Approximate values from a learned model for known or invented materials (not first-principles results):

monoclinic Bi2Se3O10(11-1) grown on orthorhombic InGaN2(100) [wurtzite (11-20)]; ML-r2SCAN+rVV10 with HSE06 band edges; valence offset (film less substrate) -1.76 eV
monoclinic Cr21Mn3C4N12 (space group C2, #5); ML-r2SCAN; estimated band gap 0.00 eV
orthorhombic intermetallic YMg2In5(100) (space group Immm, #71); ML-r2SCAN; work function 3.98 eV
AlN(10-10)/HfRh3 interface; ML-r2SCAN; interface energy 2.11 J/m²